A fitted model's guesses:

ML-DFT-HSE06 run on Al5Sb2PTe3 [Pmm2, no. 25] finished: electronic permittivity = 8.2
ML-DFT-r2SCAN run on PbPt7Zn16S24 [Pm, no. 6] finished: electronic permittivity by r2SCAN = 9.3
ML-r2SCAN+rVV10 and HSE06 run on monoammine lithium borohydride [Pnma, no. 62] finished: electronic permittivity = 2.26
ML-DFT-HSE06 run on Sn2MoO4 [P4_2/m, no. 84] finished: electronic permittivity = 6.00